Learned estimates of DFT results for materials that may not exist.

amorphous Ge49S32Te19 by ML-r²SCAN+rVV10 (remark: a learned potential made the glass) → mass density 4.42 g cm⁻³
MnNaO2 in C2/c, monoclinic, interstitial oxygen (O(i)) diffusion, ion charge: -2, path: the easiest by ML-r²SCAN on a learned potential's paths → activation barrier for hopping 0.82 eV
RhP2 in P2_1/c, monoclinic, C(P), optimal growth conditions for forming the defect by ML-r²SCAN with HSE06 band edges (remark: further charges may be stable) → energy of defect formation with the Fermi level at the gap centre 2.78 eV
PtNiCo2V3Ti3 in R-3m, rhombohedral by ML-r2SCAN → predicted VBM–CBM gap 0.00 eV
Al3RhSr in P4/nmm, tetragonal, strontium vacancy hopping, path: the easiest by ML-r²SCAN on a learned potential's paths → activation barrier for hopping 1.54 eV
CsBS2 in R-3c by ML-r²SCAN+rVV10 → average electron effective mass 2.9 m₀
MnZrF6 in R-3 by ML-r²SCAN+U (remark: without LO-TO splitting) → top zone-centre optical mode 630 cm^-1
P4132 Nb3Al2C(110) on P3121 GeO2(10-10) by ML-r²SCAN+rVV10 with HSE06 band edges (remark: this method failed a lab check) → electron injection barrier 0.80 eV
LiHg7 in P-6m2 by ML-r2SCAN → predicted VBM–CBM gap 0.00 eV
V2Ge4S13 in P-1 by ML-r²SCAN+rVV10 and HSE06 → optical dielectric constant 5.50
Pt2Ge3(100) covered by TiS3(001), fit 2 by ML-r²SCAN+rVV10 (remark: this method failed a lab check) → work of separation W_sep 0.89 J/m2
ZnMgSi2P4 in I-4, tetragonal, Al(Zn), optimal growth conditions for forming the defect by ML-r²SCAN with HSE06 band edges (remark: further charges may be stable) → energy of defect formation with the Fermi level at the gap centre -0.20 eV
SbAsSeS2 in P2_1, monoclinic by ML-r2SCAN → average electron effective mass 0.61 m₀
La2PCl in R-3m, rhombohedral by ML-r2SCAN → incompressibility 60 GPa
Hg2MgTe3 in Cc, monoclinic by ML-r2SCAN → Tr(κ_L)/3 of the isotopically pure material at room temperature (BTE, r2SCAN functional) 0.53 W m⁻¹ K⁻¹
In5Cu in C2/m, monoclinic by ML-r2SCAN → predicted VBM–CBM gap 0.00 eV
Zn2Mo4Pt3 in P6222, (11-20) surface by an ML model of the study of adsorption in HSE06+D4 (starting from r²SCAN's structures) → adsorption energy E_ads of CO calculated using HSE06 with the D4 dispersion correction -2.20 eV
Mo2ZrSb in P4_2/mmc, tetragonal, (212) slab by ML-r²SCAN+rVV10 → workfunction 3.93 eV
Rb2B2Se7 in P222_1, orthorhombic by ML-HSE06 → optical dielectric constant 4.49
Ba2CoAs2 in Ibam, As vacancy, in the growth that favours it most by ML-r²SCAN with HSE06 band edges (remark: further charges may be stable) → energy of defect formation with the Fermi level at the gap centre 1.27 eV
AlZnAu4Sc2 in P-3m1, trigonal, (0001) slab by ML-r2SCAN → workfunction 4.05 eV
a-Si17Sb46Te37 (at.%) by ML-r²SCAN+rVV10 (remark: a learned potential made the glass) → formation energy 0.08 eV per atom
V3Zr2Ge3 in Ibam, orthorhombic, (010) slab by ML-r2SCAN → workfunction 3.89 eV
Sc8Pd3Pt9 in Pmmm, (012) surface by ML-r2SCAN → workfunction 3.90 eV
Ta3N5(001) covered by CsO(011) by ML-r²SCAN+rVV10 with HSE06 band edges → valence band offset (CsO relative to Ta3N5) 0.77 eV
AlPd3Nb2 in P4mm, tetragonal by ML-r2SCAN → plasma frequency 4.69 eV
SrMg3GeN4 in Cm by ML-TASK → predicted VBM–CBM gap 2.66 eV
SrAl4O7(100) covered by NbBO4(110) by ML-r²SCAN+rVV10 (remark: this method failed a lab check) → work of separation W_sep 0.86 J/m2
cubic ZrO2(110) covered by BAs(110) by ML-r²SCAN+rVV10 with HSE06 band edges → valence band offset (BAs relative to ZrO2) 3.67 eV
Ga3InNbHfC2 in Amm2, orthorhombic by ML-r2SCAN → shear modulus G 69 GPa
AlPtBa2 in P-1, triclinic by ML-r2SCAN → plasma frequency 2.27 eV
TlNi2O4 in Fd-3m, (100) surface by ML-r2SCAN → workfunction 5.27 eV